# Learned estimates of DFT results for possibly hypothetical materials (not simulated directly)

ML-r2SCAN+rVV10 with HSE06 band edges run on KSmS2(10-11)/RbAgO(101) (remark: 4f levels left out) finished: band offset VBM(KSmS2) − VBM(RbAgO) = -0.24 eV
ML-r2SCAN+rVV10 with HSE06 band edges run on hexagonal MoTe2(0001)/TiO2(110) (P42/mnm) finished: band offset VBM(MoTe2) − VBM(TiO2) = 2.58 eV
ML-r2SCAN+rVV10 with HSE06 band edges run on ferroelectric orthorhombic HfO2(100)/hexagonal CdSe(11-20) finished: band offset VBM(HfO2) − VBM(CdSe) = -2.37 eV
ML-r2SCAN+rVV10 with HSE06 band edges run on Y2Si2O7(010)/K2HgO2(001) finished: band offset VBM(Y2Si2O7) − VBM(K2HgO2) = 0.04 eV
ML-r2SCAN+rVV10 with HSE06 band edges run on TcP3(100)/hexagonal BN(0001) finished: band offset VBM(TcP3) − VBM(BN) = 1.33 eV
ML-r2SCAN+rVV10 with HSE06 band edges run on Sb2S3(100)/SnO2(100) finished: band offset VBM(Sb2S3) − VBM(SnO2) = 2.47 eV
ML-r2SCAN+rVV10 with HSE06 band edges run on RbLaO2(10-14)/FeP2(101) finished: band offset VBM(RbLaO2) − VBM(FeP2) = -1.77 eV
ML-r2SCAN+rVV10 with HSE06 band edges run on P63/mmc WSe2(0001) on Fm-3m PbF2(110) finished: band offset VBM(WSe2) − VBM(PbF2) = 2.11 eV
ML-r2SCAN+rVV10 with HSE06 band edges run on P-3m1 La2O3(0001) on Immm Sr2PdO3(001) finished: band offset VBM(La2O3) − VBM(Sr2PdO3) = -1.05 eV
ML-r2SCAN+rVV10 with HSE06 band edges run on YPO4(110)/MgAl2O4(111) finished: band offset VBM(YPO4) − VBM(MgAl2O4) = -1.45 eV
ML-r2SCAN+rVV10 with HSE06 band edges run on CaPtO3(011)/Na2Se(110) finished: band offset VBM(CaPtO3) − VBM(Na2Se) = 0.00 eV
ML-r2SCAN+rVV10 with HSE06 band edges run on KLaO2(0001)/Mg2Sn(110), coincidence cell 2 finished: band offset VBM(KLaO2) − VBM(Mg2Sn) = -0.42 eV
ML-r2SCAN+rVV10 with HSE06 band edges run on SiC(111)B (F-43m)/NiO(100) finished: band offset VBM(SiC) − VBM(NiO) = 1.01 eV
ML-r2SCAN+rVV10 with HSE06 band edges run on Cu2CdGeS4(110)/HfSe2(0001) finished: band offset VBM(Cu2CdGeS4) − VBM(HfSe2) = 0.17 eV
ML-r2SCAN+rVV10 with HSE06 band edges run on Li2S(110)/RuS2(100) finished: band offset VBM(Li2S) − VBM(RuS2) = -0.84 eV
ML-r2SCAN+rVV10 with HSE06 band edges run on SrZn2P2(0001)/Ca2GeO4(100) finished: band offset VBM(SrZn2P2) − VBM(Ca2GeO4) = 3.17 eV